Estimates from a network trained on simulations for real and hypothetical materials.

Crystal; Symmetry; Functional; Polaron-renormalized electron effective mass [m_e]
Hf2Th2Ga4Se3S9; P1, #1; ML-r²SCAN+rVV10 and r²SCAN; 1.45